- SrCuCeTe3 (Cmcm): ML-r2SCAN meta-GGA conduction-band effective mass along c 2.02 m0
- Sc(0001) on W2B(101) (CuAl2 structure): ML-r2SCAN+rVV10 interface distance d_int 1.84 Å
- Ca7H12BrCl (P-1): ML-r2SCAN shifted to the HSE06 gap real refractive index (589 nm) 1.97
- Y3Mg2Sn2 (Pbcn): ML-r2SCAN meta-GGA R(450 nm) 48.4 %
- Cu2ZnCaS4 (I-42m): ML-r2SCAN+rVV10 density 3.91 g/cm3
- Mg2GaAsN4 (R-3m): ML-r2SCAN meta-GGA centre of the most intense infrared absorption band 475 1/cm
- SrAc4Mg3O4F12 (P-1), at 300 K: ML-r2SCAN meta-GGA median phonon MFP for thermal transport 13.9 nm
- Tl (0001) deposited on Sn-terminated Ti2SnC (0001): ML-r2SCAN+rVV10 (remark: this method failed a lab check) Young–Dupré contact angle 0 degrees
- C15H9FO2 (P-1): ML-r2SCAN meta-GGA Eg (r2SCAN, no SOC) 2.56 eV
- Cs2PbSe3 (Cmce): ML-HSE06 hybrid DFT predicted direct band gap 1.83 eV
- Cu3BiO4 (P2/m): ML-r2SCAN+U shifted to the HSE06 gap photovoltaic efficiency limit of a 0.5 μm film from direct optical transitions 16.8 %
- Y4ScAl2 (R-3m): ML-r2SCAN meta-GGA ε″ (interband, 3 eV) 11.9
- P3As3Br3F3 (P21/m): ML-r2SCAN+rVV10 elastic tensor component C13 7 GPa
- Mg2SnSiN4 (Pc), Al incorporated on the Sn sublattice: ML-r2SCAN+rVV10, against HSE06's band edges depth of the deepest CTL from the closest band edge 0.87 eV
- Rb4OCl2 (I4/mmm): ML-r2SCAN+rVV10 vibrational free energy at 200 K -24.9 meV per atom
- Y6FeGa2 (P-62m): ML-r2SCAN meta-GGA elastic modulus (E) 74 GPa
- Ca8CdZnFe6Si16O48 (C2): ML-r2SCAN+U centroid of the phonon DOS 461 1/cm
- SbNTe3 (Pnma): ML-HSE06 hybrid DFT predicted minimum vertical band gap in the presence of SOC 0.68 eV
- cubic SrS (100) on an orthorhombic BaNb2O6 (010) substrate, coincidence cell 2: ML-r2SCAN+rVV10 with HSE06 band edges conduction band lineup (film measured from the substrate) 1.43 eV
- P63mc CdS(10-10) on Cmc21 BaMgF4(010), fit 2: ML-r2SCAN+rVV10 dipole-induced potential shift at the interface 0.59 eV
- S11H21AuCl4N2 (Cmc21): ML-r2SCAN+rVV10 shifted to the HSE06 gap direct absorption edge (α = 1 μm⁻¹) 2.38 eV
- Co3NiAlSi3 (Pm): ML-r2SCAN meta-GGA slope of ln(magnetic moment) vs. ln(volume) 3.42
- Hf2Mg3ZnO8 (P6/mmm): ML-r2SCAN meta-GGA electron effective mass for density of states calculations 0.46 m0
- Co12Ag4N3 (P21/c): ML-r2SCAN meta-GGA μ_0M_s 1.089 T